KInW₂O₈ (potassium indium double tungstate) in P-3m1 by ML-r²SCAN → ab-plane hole mass 3.7 m_e